# Properties predicted by machine learning for materials that may not exist (not simulated directly)

[ML-r2SCAN with HSE06 band edges] GaInSb2 (space group P3m1), Si on Ga's site, in the growth that favours it most (remark: further charges may be stable): formation energy in the -1 charge state with the Fermi level at the valence band maximum = 2.1 eV